Predictions of a model fitted to DFT for real and hypothetical materials (not simulated directly)

| Crystal | Space group | Case | Functional | Result |
|---|---|---|---|---|
| W7Mn | Im-3m | - | ML-r2SCAN | shear modulus 143 GPa |
| Ag14Bi2O17 | P6_3/mmc | Va_Ag migration, ion charge: 1, path: the easiest | ML-r2SCAN on a learned potential's paths | migration barrier 0.67 eV |